Machine-learning estimates, not calculations

With estimated HSE06, we obtain for a vacancy of Zn next to interstitial F in sphalerite (ZnS) (remark: shallow levels aren't counted) a transition level above valence band (+1/0) of 0.44 eV.

With ML-predicted HSE06, we obtain for a nearest-neighbor pair of Si substituting for Hf and Nb substituting for Hf in hafnon, HfSiO4 (remark: shallow levels aren't counted) a thermodynamic -1/-2 level above the valence band of 5.24 eV.

With surrogate HSE06, we obtain for a nearest-neighbor pair of Ge at a Si site and Ca in place of one Si atom in α-quartz SiO2 in P3221 (remark: shallow levels aren't counted) a transition level above valence band (+1/0) of 1.19 eV.

Calculations on Re on Zr's site next to Si on O's site in HfZrO4 in Pc (an ordered alloy) with ML-estimated HSE06 (remark: shallow levels aren't counted) yield a ε(+7/+5) − E_V of 2.1 eV.

With surrogate HSE06, we obtain for a fluorine interstitial beside substitutional sodium on the indium sublattice in InGaZnO4 in P2/m (an ordered alloy) (remark: shallow levels aren't counted) a ε(-1/-2) above the valence band maximum of 1.46 eV.

Calculations on a complex of aluminum replacing an indium atom and gallium substituting for oxygen in bixbyite In2O3 with ML-HSE06 (remark: shallow levels aren't counted) yield a +1/0 level, VBM-referenced of 2.36 eV.

Calculations on the F_Si substitutional defect in the first coordination shell of interstitial N in 4H-SiC with ML-HSE06 (remark: shallow levels aren't counted) yield a (0/-1) level measured from the valence band maximum of 2.24 eV.

With ML-HSE06, we obtain for the C_i-O_i pair in diamond-cubic Ge in Fd-3m (remark: shallow levels aren't counted) an energy of the +1/0 transition above the valence band top of 0.1 eV.

With estimated HSE06, we obtain for the nearest-neighbour configuration of a vacant B site and one Ag atom in place of a host B atom in h-BN in P63/mmc (remark: shallow levels aren't counted) a 0/-1 thermodynamic level (from VBM) of 1.74 eV.

With ML-HSE06, we obtain for Ge at a Zr site paired with a Te atom occupying an O site in monoclinic ZrO2 (remark: shallow levels aren't counted) a transition level above valence band (+2/0) of 1.94 eV.

Calculations on the In-on-Si substitution next to Cd occupying one Si site in orthorhombic Si2N2O with ML-predicted HSE06 (remark: shallow levels aren't counted) yield a 0/-1 ionization level above the VBM of 1.09 eV.

Calculations on zirconium on the aluminum site next to an Al_i interstitial in wurtzite AlN with ML-predicted HSE06 (remark: shallow levels aren't counted) yield a +4/+3 ionization level above the VBM of 2.38 eV.

With ML-HSE06, we obtain for a K_i interstitial beside a Cr interstitial in rutile SnO2 in P42/mnm (remark: shallow levels aren't counted) a ε(+3/+2) above the valence band maximum of 2 eV.

Calculations on a nearest-neighbor pair of Au on the Si site and Au substituting for Si in silicon with estimated HSE06 (remark: shallow levels aren't counted) yield a transition level for +1/0 relative to the VBM of 0.07 eV.

Calculations on F substituting for O next to one Cr atom in an interstitial position in wurtzite BeO in P63mc with estimated HSE06 (remark: shallow levels aren't counted) yield a +3/+2 level relative to the VBM of 2.98 eV.

With ML-HSE06, we obtain for Sn on Si's site next to interstitial Fe in beta-Si3N4 (remark: shallow levels aren't counted) a ε(+1/0) − E_V of 2.94 eV.

Calculations on a nearest-neighbor pair of a Zn atom at an interstitial site and P in place of one Zn atom in wurtzite ZnO in P63mc with ML-estimated HSE06 (remark: shallow levels aren't counted) yield an energy of the +5/+3 transition above the valence band top of 0.84 eV.

With ML-predicted HSE06, we obtain for the 1NN complex of a single S atom replacing As with a single Li interstitial in zinc-blende GaAs (remark: shallow levels aren't counted) a ε(+2/0) referenced to the valence band edge of 1.14 eV.

Calculations on a complex of silver in place of one gallium atom and interstitial copper in β-Ga2O3 in C2/m with ML-predicted HSE06 (remark: shallow levels aren't counted) yield an energy of the 0/-1 transition above the valence band top of 2.83 eV.

With ML-HSE06, we obtain for Zr at a La site paired with a Li interstitial in hexagonal La2O3 (remark: shallow levels aren't counted) a thermodynamic +2/0 level above the valence band of 4.68 eV.

Calculations on one Ni atom in an interstitial position as a nearest neighbour of Si on the Ti sublattice in tetragonal SrTiO3 with estimated HSE06 (remark: shallow levels aren't counted) yield a transition level for +2/+1 relative to the VBM of 1.9 eV.

With ML-HSE06, we obtain for strontium in place of one hafnium atom beside a manganese atom occupying a hafnium site in polar orthorhombic HfO2 (remark: shallow levels aren't counted) a -3/-4 ionization level above the VBM of 3.61 eV.

With ML-HSE06, we obtain for a sulfur atom occupying an oxygen site next to a copper interstitial in α-Al2O3 in R-3c (remark: shallow levels aren't counted) a transition level above valence band (+5/+4) of 0.3 eV.

With ML-estimated HSE06, we obtain for a nearest-neighbor pair of an In_Si substitution and Cr replacing a Si atom in zinc-blende SiGe in F-43m (an ordered alloy) (remark: shallow levels aren't counted) a ε(0/-1) referenced to the valence band edge of 0.35 eV.